Ag3NbSeS3 (space group R3m); ML-r2SCAN; shear modulus: 10 GPa
Si3Ge(112) (P-4m2) [diamond structure (110)]/Pr2O3(0001) (P-3m1) heterostructure; ML-r²SCAN+rVV10 with HSE06 band edges (remark: 4f levels left out); valence-band offset (film minus the substrate): 3.2 eV
orthorhombic Sc9MnNCl6 (space group Cmc2_1, No. 36); ML-r2SCAN (remark: without LO-TO splitting); highest optical phonon frequency at Γ: 452 1/cm
Pt2ZnIn2 (space group P-3m1); ML-r²SCAN, quasi-harmonic to first order; direction-averaged linear expansion coefficient αL(300 K) computed with the r2SCAN functional: 12 ppm/°C
Sc(0001) on a baddeleyite-structured ZrO2(−111) substrate; ML-r²SCAN+rVV10 (remark: this method failed a lab check); W_sep: 2.4 J m⁻²
Immm Ti3B4(001) on Fm-3m SrS(100); ML-r²SCAN+rVV10 (remark: this method failed a lab check); W_sep: 0.8 J m⁻²
NbIr3(110) (Pm-3m)/LaCuOS(001) (P4/nmm) interface; ML-r²SCAN+rVV10 (remark: this method failed a lab check); W_sep: 2.9 J m⁻²
P-3m1 La2O3(0001) on Pnma SnS(100); ML-r²SCAN+rVV10 with HSE06 band edges; valence-band offset (film minus the substrate): -2.2 eV
orthorhombic Hg3Al2As4 (space group Pnma, No. 62), (011) slab, from the bulk band edges; ML-HSE06; ionization potential (IP): 5.1 eV
hexagonal NdPO4; ML-r2SCAN; electronic part of the relative permittivity (εel): 2.8
monoclinic CoTe3 (space group P2_1/m, No. 11); ML-r²SCAN+D4; estimated energy band gap: 0.0 eV
glassy silicon hafnium aluminum oxide (Hf/(Si+Hf+Al) = 0.41, Al/(Si+Hf+Al) = 0.13); ML-r²SCAN+rVV10 (remark: a learned potential made the glass); energy of formation ΔEf: -3.3 eV per atom